Values estimated by a neural network for materials that may not exist (not calculations):

ML-r²SCAN run on Li2Pd3AuS8 (#166) finished: vibrational zero-point energy = 43.4 meV/atom
ML-HSE06 run on GaTeCl (#58), gold atom occupying a gallium lattice site (remark: further charges may be stable) finished: acceptor level (0/-) below Ec = 1.64 eV